Machine-learning estimates, not calculations

Q: What does surrogate HSE06 give for the C-W pair (C_{B}–W_{B}) in hexagonal boron nitride (remark: shallow levels aren't counted)?
A: The triple donor level (3+/2+) above E_v is 0.63 eV.